Machine-learning estimates, not calculations

According to ML-HSE06, Y_i carrying total charge +3 in CaF2 [Fm-3m] (fluorite-type) has a long-range migration barrier of 2.84 eV.
At the ML-r2SCAN level, In_Pt with a neighbouring V_Pt in Pt [Fm-3m] (fcc) shows a migration barrier of 1.62 eV.
According to surrogate r2SCAN, vacancy-assisted Cu on Be sites (with V_Be) in charge state -2 in wurtzite BeO has a migration energy of 1.9 eV.
According to ML-predicted r2SCAN, interstitial Hf diffusion in WS2 [P63/mmc] (bulk 2H, charge 0) has a migration barrier of 1.61 eV.
According to ML-estimated r2SCAN, migration of interstitial Co in Ge [Fd-3m] (diamond-cubic, charge 0) has a migration barrier of 0.12 eV.
At the ML-estimated r2SCAN level, mobile interstitial Mo, q = +1 in Si2N2O [Cmc21] (orthorhombic) shows a migration energy of 0.53 eV.
At the estimated HSE06 level, Zr-site Be with an adjacent Zr vacancy in the -6 charge state in ZrO2 (tetragonal) shows a migration barrier of 2.1 eV.
According to ML-estimated r2SCAN, migration of interstitial Ru in ZnTe [F-43m] (zinc-blende, charge +3) has an energy barrier for diffusion (excluding formation) of 0.91 eV.